At the ML model of a learned potential level, amorphous Sb–Te–Se (46 at.% Sb, 35 at.% Te and 19 at.% Se) shows a ρ_mass of 5.81 g/cm^3.
According to an ML model of a learned potential, amorphous Al–Ge–As–Te (7 at.% Al, 13 at.% Ge, 29 at.% As and 51 at.% Te) has a ρ_mass of 5.09 g/cm^3.
According to an ML model of a learned potential, amorphous Al66Si25La9 oxide has a ρ_mass of 3.12 g/cm^3.
According to an ML model of a learned potential, amorphous Ta34Si33Al33 oxide has a ρ_mass of 4.15 g/cm^3.
According to an ML model of a learned potential, amorphous Te14Si12S74 has a ρ_mass of 2.51 g/cm^3.
At the ML model of a learned potential level, amorphous Mg45Al26Si24Ti5 oxide shows a ρ_mass of 2.79 g/cm^3.
According to an ML model of a learned potential, amorphous Al56La27As12Ti5 oxide has a ρ_mass of 4.19 g/cm^3.
According to an ML model of a learned potential, amorphous As–Te–Se (23 at.% As, 52 at.% Te and 25 at.% Se) has a ρ_mass of 5.17 g/cm^3.
At the ML model of a learned potential level, amorphous Si-Y-Al-O-N (cation ratio Si:Y:Al = 77:14:9, N/(N+O) = 0.11) shows a ρ_mass of 2.77 g/cm^3.
According to an ML model of a learned potential, amorphous Ge-Ti-O-N (cation ratio Ge:Ti = 79:21, N/(N+O) = 0.27) has a ρ_mass of 3.86 g/cm^3.
At the ML model of a learned potential level, amorphous Ga64Sr36 oxide shows a ρ_mass of 4.25 g/cm^3.
At the ML model of a learned potential level, amorphous Sb10As7S55Te28 shows a ρ_mass of 4.02 g/cm^3.